Formula & Space group & Theory & Remark & Predicted electronic band gap [eV] \\
\hline
AuPt8In3 & Fmmm & ML-r2SCAN & - & 0.00 \\
GaPbAu & R3c & ML-r²SCAN+rVV10 & - & 0.00 \\
Ru6Al5Ge & Cmmm & ML-r2SCAN & - & 0.00 \\
Er₃ScAl₃InS₁₂ & Cmc2₁ & ML-r2SCAN & 4f levels left out & 2.45 \\
SiGe₃Te₄As₂ & I4mm & ML-r²SCAN+D4 & - & 0.00 \\
ordered Sr₀.₂₅Ca₀.₇₅O & Cmmm & ML-r2SCAN & - & 4.01 \\
Ca₂Ga₂S₂Se₃ & R3m & ML-r2SCAN & - & 0.65 \\
ZnCd3Mo4N8 & Cm & ML-PBEsol & - & 0.00 \\
Ba5Sn3Pd2O15 & I-4 & ML-r²SCAN+rVV10 & - & 1.11 \\
Tb₂Te₄O₁₁ & C2/c & ML-TASK & 4f levels left out & 4.39 \\
Rb₂Li₂SbTe₄ & C222 & ML-r²SCAN+rVV10 & - & 0.00 \\
Zr₁₂Nb₈Te₃Pt₁₅Se₂ & P3m1 & ML-r2SCAN & - & 0.00 \\
NaTl₂LaTe₃ & P2₁/m & ML-r²SCAN+rVV10 & - & 1.39 \\
ZrTiCr₁₀Ge₄ & I-43m & ML-r2SCAN & - & 0.00 \\
BiZnReO₆ & P2₁2₁2 & ML-r²SCAN+rVV10 & - & 2.35 \\
Si₃H₁₀C₉OF & P2₁ & ML-r²SCAN+rVV10 & - & 2.82 \\
Li₂BeSiSe₄ & I-4 & ML-r²SCANh & - & 3.68 \\
V₂CuFe & P4/mmm & ML-r2SCAN & - & 0.00 \\
Sr₃La₂Mg₂Bi₄O₁₄ & P4/mmm & ML-r²SCANh & - & 1.44 \\
LaCo₃Si & I4mm & ML-r2SCAN & - & 0.00 \\
Sc₂SnO₅ & Cc & ML-r2SCAN & - & 4.16 \\
MgFeAu5 & P4/mmm & ML-r2SCAN & - & 0.00 \\
VTe₃ & P-3m1 & ML-r²SCAN+rVV10 & - & 0.00 \\
PdTa9Se20 & P-1 & ML-r²SCAN+rVV10 & - & 0.00 \\
NiGeO₃ & P2/m & ML-r²SCAN+U & - & 2.57 \\
YSiSnBr7Cl & P-1 & ML-r2SCAN & - & 2.78 \\
Ag2MgPt2S5 & C2221 & ML-vdW-DF-cx & - & 0.30 \\
MnSiP₅ & P-1 & ML-r2SCAN & - & 0.44 \\
RaCa₁₅Be₈O₂₄ & P1 & ML-r²SCANh & - & 5.38 \\
CuMn7(AsTe4)12 & P1 & ML-r²SCAN+U & - & 0.00 \\
SiSe & Pm-3m & ML-r2SCAN & - & 0.00 \\
GdLa₁₅O₂₄ & C2 & ML-r2SCAN & - & 3.95 \\